Machine-learning estimates, not calculations

| Formula | Symmetry | System | Functional | Remark | Result |
|---|---|---|---|---|---|
| MgO | Fm-3m | Ga on Mg's site next to Sn on Mg's site | ML-estimated hybrid DFT (HSE06) | - | binding energy E_b (Fermi level in the middle of the gap, positive = bound) -0.73 eV |
| alpha-SnO | P4/nmm | Li on Sn's site next to Y on Sn's site | ML-hybrid DFT (HSE06) | - | binding energy E_b (Li_Sn^{-} + Y_Sn^{+} → (Li_Sn-Y_Sn)^{0}, positive = bound) 0.33 eV |
| α-quartz SiO2 | - | Ga–Fe defect pair (Ga_Si–Fe_i) | ML-estimated hybrid DFT (HSE06) | shallow levels aren't counted | acceptor level (0/-) above E_v 5.57 eV |
| ZnTe | - | diffusion of interstitial Pd, q = +2 | ML-DFT (r2SCAN) | - | migration barrier 0.6 eV |
| WSe2 | P63/mmc, No. 194 | diffusion of interstitial Pd, bulk 2H, q = 0 | surrogate hybrid DFT (HSE06) | - | migration barrier 0.76 eV |
| cubic diamond (C) | - | Cu–O defect pair (Cu_i–O_i) | surrogate hybrid DFT (HSE06) | shallow levels aren't counted | transition level (+/-) below E_c 2.47 eV |
| ZnO | - | S–Cl defect pair (S_O–Cl_i) | estimated hybrid DFT (HSE06) | - | binding energy E_b (S_O^{0} + Cl_i^{+} → (S_O-Cl_i)^{+}, positive = bound) 0.07 eV |
| α-quartz GeO2 | P3121, No. 152 | Ag–Mn defect pair (Ag_Ge–Mn_i) | surrogate hybrid DFT (HSE06) | - | binding energy E_b (Ag_Ge^{-} + Mn_i^{+} → (Ag_Ge-Mn_i)^{0}, positive = bound) 4.01 eV |
| cubic In2O3 | - | Se–Te defect pair (SeO–TeO) | estimated hybrid DFT (HSE06) | - | binding energy E_b (Se_O^{0} + Te_O^{0} → (Se_O-Te_O)^{0}, positive = bound) 0.34 eV |
| Si | - | Pt–Si defect pair (Pt_Si–Si_i) | ML-estimated hybrid DFT (HSE06) | - | binding energy E_b (Pt_Si^{0} + Si_i^{0} → (Pt_Si-Si_i)^{0}, positive = bound) 2.51 eV |
| InGaZnO4 | P2/m, No. 10 | K–vacancy defect pair (KGa–VGa), atomically ordered alloy | ML-hybrid DFT (HSE06) | - | binding energy E_b (K_Ga^{-} + V_Ga^{0} → (K_Ga-V_Ga)^{-}, positive = bound) 2.15 eV |
| TiO2 | P42/mnm, No. 136 | diffusion of the Lu_Ti-V_Ti complex, rutile, q = -5 | ML-estimated DFT (r2SCAN) | - | migration barrier 2.1 eV |
| Cu2O | Pn-3m, No. 224 | diffusion of interstitial In, cuprite, q = +3 | surrogate DFT (r2SCAN) | - | migration barrier 0.59 eV |
| monoclinic HfO2 | P21/c | S on O's site next to interstitial Ni | surrogate hybrid DFT (HSE06) | shallow levels aren't counted | double acceptor level (-/2-) above E_v 5.35 eV |
| Si2N2O | Cmc21 | Te migration by the vacancy mechanism, orthorhombic, on N's site, paired with a vacancy of N, charge +2 | ML-hybrid DFT (HSE06) | - | migration barrier 4.62 eV |
| HfSiO4 | I41/amd | Fe on Si's site next to a vacancy of Si | surrogate hybrid DFT (HSE06) | - | binding energy E_b (Fe_Si^{0} + V_Si^{0} → (Fe_Si-V_Si)^{0}, positive = bound) 0.62 eV |